Calculated results with some random noise added

Within approximate HSE, an oxygen divacancy in monoclinic HfO2 in P2_1/c is found to have a binding energy (positive if they attract) (v_O(-1) + v_O(0) → v_O–v_O(-1)) of 0.04 eV.

Within approximate HSE, an interstitial nitrogen atom next to an interstitial nitrogen atom in 4H-SiC in P6_3mc (remark: N_i can rearrange into a lower defect) is found to have a binding energy (positive if they attract) (between neutral defects) of 2.5 eV.